InAs0.0625P0.9375/Al0.375Ga0.625As0.875Sb0.125 on GaAs(001) by ML-HSE06 + SOC => predicted band gap E_g of Al0.375Ga0.625As0.875Sb0.125 1.56 eV
junction between GaAs and In0.375Al0.625As on InP(001) by ML-HSE06 + SOC => predicted band gap E_g of In0.375Al0.625As 1.61 eV
junction between In0.375Ga0.625As0.875Sb0.125 and GaAs0.5Sb0.5 on In0.625Al0.375As(110) by ML-HSE06 + SOC => predicted band gap E_g of GaAs0.5Sb0.5 0.615 eV
junction between MgS0.125Se0.875 and In0.625Al0.25Ga0.125P on InP(001) by ML-HSE06 + SOC => predicted band gap E_g of In0.625Al0.25Ga0.125P 1.77 eV
junction between In0.75Ga0.25As and In0.375Ga0.625As on GaAs(110) by ML-HSE06 + SOC => predicted band gap E_g of In0.375Ga0.625As 0.83 eV
junction between GaAs0.3125P0.6875 and GaAs0.4375P0.5625 on AlAs0.4375P0.5625(001) by ML-HSE06 + SOC => predicted band gap E_g of GaAs0.4375P0.5625 2.00 eV
In0.3125Ga0.6875As0.8125Sb0.1875/In0.25Al0.75As on InP(110) by ML-HSE06 + SOC => predicted band gap E_g of In0.25Al0.75As 1.73 eV
junction between GaAs0.3125Sb0.6875 and GaAs0.0625Sb0.9375 on AlP0.375Sb0.625(001) by ML-HSE06 + SOC => predicted band gap E_g of GaAs0.0625Sb0.9375 0.65 eV
junction between In0.3125Ga0.6875As0.25Sb0.75 and In0.75Al0.25As on GaSb(110) by ML-HSE06 + SOC => predicted band gap E_g of In0.75Al0.25As 0.550 eV
In0.25Al0.75Sb/Al0.3125Ga0.6875As0.0625Sb0.9375 on GaSb(001) by ML-HSE06 + SOC => predicted band gap E_g of Al0.3125Ga0.6875As0.0625Sb0.9375 0.93 eV
Si0.5625Ge0.4375/Si0.25Ge0.75 on Si0.75Ge0.25(001) by ML-HSE06 + SOC => predicted band gap E_g of Si0.25Ge0.75 0.73 eV
In0.875Ga0.125As0.4375P0.5625/Al0.0625Ga0.9375P0.875Sb0.125 on GaAs0.25Sb0.75(001) by ML-HSE06 + SOC => predicted band gap E_g of Al0.0625Ga0.9375P0.875Sb0.125 0.545 eV
junction between Al0.3125Ga0.6875As and Al0.8125Ga0.1875As0.8125P0.1875 on GaAs(001) by ML-HSE06 + SOC => predicted band gap E_g of Al0.8125Ga0.1875As0.8125P0.1875 1.95 eV
MgS/In0.8125Al0.0625Ga0.125P on InP(001) by ML-HSE06 + SOC => predicted band gap E_g of In0.8125Al0.0625Ga0.125P 1.47 eV
In0.4375Ga0.5625As0.9375Sb0.0625/In0.0625Ga0.9375As0.125Sb0.875 on InP(001) by ML-HSE06 + SOC => predicted band gap E_g of In0.0625Ga0.9375As0.125Sb0.875 0.558 eV
junction between Zn0.125Cd0.8125Mg0.0625Se and GaSb on In0.0625Al0.9375Sb(001) by ML-HSE06 + SOC => predicted band gap E_g of GaSb 0.450 eV
junction between CdS0.625Te0.375 and Cd0.1875Mg0.8125Se0.9375Te0.0625 on ZnTe(001) by ML-HSE06 + SOC => predicted band gap E_g of Cd0.1875Mg0.8125Se0.9375Te0.0625 2.74 eV
junction between In0.375Ga0.625As and In0.5Ga0.5As0.9375P0.0625 on GaAs(001) by ML-HSE06 + SOC => predicted band gap E_g of In0.5Ga0.5As0.9375P0.0625 0.83 eV
junction between In0.5625Ga0.4375As0.875P0.125 and GaAs0.6875P0.3125 on InP(001) by ML-HSE06 + SOC => predicted band gap E_g of GaAs0.6875P0.3125 0.78 eV
junction between In0.6875Ga0.3125As and In0.4375Ga0.5625As0.0625Sb0.9375 on GaSb(110) by ML-HSE06 + SOC => predicted band gap E_g of In0.4375Ga0.5625As0.0625Sb0.9375 0.307 eV
junction between GaAs0.3125P0.6875 and In0.625Ga0.375P on In0.25Ga0.75As(001) by ML-HSE06 + SOC => predicted band gap E_g of In0.625Ga0.375P 1.60 eV
junction between Zn0.6875Cd0.3125Se and In0.9375Ga0.0625P on ZnSe(001) by ML-HSE06 + SOC => predicted band gap E_g of In0.9375Ga0.0625P 1.42 eV
junction between Al0.5Ga0.5N and In0.0625Al0.1875Ga0.75N on ZnO(10−10) by ML-HSE06 + SOC => predicted band gap E_g of In0.0625Al0.1875Ga0.75N 3.18 eV
Sn0.78125Ge0.21875/Ge on GaAs(110) by ML-HSE06 + SOC => predicted band gap E_g of Ge 0.66 eV
junction between Al0.625Ga0.375As0.125P0.875 and In0.4375Al0.5625As on InP(001) by ML-HSE06 + SOC => predicted band gap E_g of In0.4375Al0.5625As 1.54 eV
junction between InSb and In0.125Al0.875Sb on In0.25Al0.75Sb(001) by ML-HSE06 + SOC => predicted band gap E_g of In0.125Al0.875Sb 1.40 eV
junction between In0.3125Ga0.6875As0.6875Sb0.3125 and CdSe on InP(001) by ML-HSE06 + SOC => predicted band gap E_g of CdSe 1.32 eV
Si/Si0.75Ge0.25 on Al0.9375Ga0.0625P(001) by ML-HSE06 + SOC => predicted band gap E_g of Si0.75Ge0.25 1.07 eV
In0.125Ga0.875As/Si0.46875Ge0.40625Sn0.125 on Si0.25Ge0.75(001) by ML-HSE06 + SOC => predicted band gap E_g of Si0.46875Ge0.40625Sn0.125 0.75 eV
junction between In0.5625Ga0.4375As and In0.125Al0.125Ga0.75P on InP(001) by ML-HSE06 + SOC => predicted band gap E_g of In0.125Al0.125Ga0.75P 1.09 eV
Al0.125Ga0.875As/Al0.1875Ga0.8125P on GaAs(001) by ML-HSE06 + SOC => predicted band gap E_g of Al0.1875Ga0.8125P 1.68 eV
junction between In0.125Ga0.875As and In0.125Al0.3125Ga0.5625As0.8125P0.1875 on GaAs(001) by ML-HSE06 + SOC => predicted band gap E_g of In0.125Al0.3125Ga0.5625As0.8125P0.1875 1.78 eV